# A fitted model's guesses for materials that may not exist (not first-principles results)

Q: What does ML-r2SCAN meta-GGA give for melt-quenched amorphous Ni45W22B33 (remark: a learned potential made the glass; the modulus is about 15% above a fully relaxed glass's)?
A: The elastic modulus is 207 GPa.

Q: What does ML-HSE06 hybrid DFT give for Cr substituting for Zn in ZnHfN2 (I-42d) (remark: further charges may be stable)?
A: The acceptor ionization energy (0/-) is 3.17 eV.

Q: What does ML-HSE06 hybrid DFT give for Fr2Sc4O7 (P21/c)?
A: The clamped-ion dielectric permittivity ε(∞) is 3.64.

Task: estimate the ML-r²SCAN+U result for CuFeO(AsO4) (Pnma).
Answer: CBM effective mass 13.5 m0

Task: estimate the ML-r²SCAN+rVV10 result for WO3(N2O4) (P-421m).
Answer: estimated electronic band gap 1.76 eV

Task: estimate the ML-r²SCAN with HSE06 band edges result for GdSi2 on a GaAs (100) substrate (remark: this method failed a lab check; 4f levels left out).
Answer: n-type SBH 0.51 eV

Task: estimate the ML-HSE06 hybrid DFT result for Pd2CuAl4 (R-3m).
Answer: estimated electronic band gap 0.00 eV

Q: What does ML-r2SCAN meta-GGA give for a neutral As vacancy in TiMnAs (P-62m) (under arsenic-rich conditions)?
A: The defect formation energy is 3.13 eV.

Q: What does ML-r2SCAN meta-GGA give for RbNaHfTe3 (C2/c)?
A: The direction-averaged phonon thermal conductivity of the isotopically pure crystal at 300 K from the Boltzmann transport equation with r2SCAN is 0.50 W/m-K.

Q: What does ML-r2SCAN meta-GGA give for melt-quenched amorphous Y65Mo35 (remark: a learned potential made the glass)?
A: The density ρ is 5.67 g/cm^3.

Q: What does ML-r2SCAN meta-GGA give for Rh with K in solid solution (800 K)?
A: The grain-boundary segregation free energy ΔG_seg is -1.70 eV.

Task: estimate the ML-r2SCAN meta-GGA result for Nb3Au2 on a Ge (110) substrate.
Answer: interfacial energy γ 0.54 J/m²

Task: estimate the ML-r²SCANh result for Al12O17 (P63/mmc).
Answer: static dielectric constant 9.0

Task: estimate the ML-r²SCAN with HSE06's shift result for amorphous Ge24S25Te51 (remark: a learned potential made the glass; this method failed a lab check).
Answer: estimated Tauc optical gap 0.82 eV

Task: estimate the ML-r2SCAN meta-GGA result for Y5O4(SeO3)2Br3 (C2/m).
Answer: hole effective mass 3.9 m0

Q: What does ML-r2SCAN meta-GGA give for InB6As6 (Pmm2)?
A: The bulk modulus B0 is 73 GPa.